formula  symmetry  method  B0 [GPa]
tetragonal ordered MgIn₀.₅Al₀.₅  P4/mmm  ML-r2SCAN  52
tetragonal ZnAuMg₂Ra  I4mm  ML-r2SCAN  40
rhombohedral Ni₃Co₃Ir  R3  ML-r2SCAN  227
hexagonal Pb₃NiY₅  P6₃/mcm  ML-r2SCAN  64